PrGa (space group Cmcm), (010) surface | ML-r2SCAN | r²SCAN adsorption energy of CH3: 0.41 eV
rhombohedral K3Bi2Te6 (space group #166), (0001) surface plane | ML-RPBE | adsorption energy of atomic hydrogen at the GGA-RPBE level: 0.13 eV
tetragonal GdPdSb2 (space group #129), (001) surface plane | ML-RPBE | adsorption energy of atomic hydrogen at the GGA-RPBE level: 0.10 eV
monoclinic Ho2C2Te (space group #15), (11-2) surface plane | an ML model of the study of adsorption in HSE06+D4 (starting from r2SCAN's structures) | H adsorption energy (HSE06+D4): -0.14 eV
tetragonal Ca3Cu2Zn (space group #123), (101) surface plane | an ML model of the study of adsorption in HSE06+D4 (starting from r2SCAN's structures) | F adsorption energy (HSE06+D4): -2.78 eV
orthorhombic IrO(O2)F (space group #71), (130) surface plane | ML-r2SCAN | E_ads(O) from r2SCAN: 2.79 eV
tetragonal Sr6MgZn (space group #139), (110) surface plane | ML-RPBE | adsorption energy of atomic oxygen at the GGA-RPBE level: -2.41 eV
rhombohedral Ru3SrPt4 (space group #146), (10-11) surface plane | ML-r2SCAN | E_ads(H) from r2SCAN: -0.79 eV
Hf6Ti6Hg4Sb3C8 (space group P-3m1), (10-12) surface | ML-r2SCAN | E_ads(H) from r2SCAN: -0.68 eV
tetragonal TcNiSi2 (space group #129), (101) surface plane | ML-RPBE | *OH adsorption energy ΔE from RPBE: -0.43 eV
rhombohedral Hf4InGaC2 (space group #160), (0001) surface plane | ML-RPBE | *CO adsorption energy ΔE from RPBE: -2.66 eV
tetragonal Nb3Bi2N (space group #139), (001) surface plane | ML-RPBE | adsorption energy of atomic oxygen at the GGA-RPBE level: 1.32 eV
YTi2Co3 (space group P4/mmm), (110) surface | ML-RPBE | adsorption energy of atomic nitrogen at the GGA-RPBE level: -1.95 eV
orthorhombic Y2S3 (space group #70), (012) surface plane | an ML model of the study of adsorption in HSE06+D4 (starting from r2SCAN's structures) | ΔE_ads(CO) at the HSE06-D4 level: -0.61 eV
cubic YLa3N4 (space group #221), (100) surface plane | ML-r2SCAN | E_ads(H) from r2SCAN: -0.50 eV
trigonal OsIr2 (space group #151), (0001) surface plane | ML-r2SCAN | E_ads(O) from r2SCAN: 0.29 eV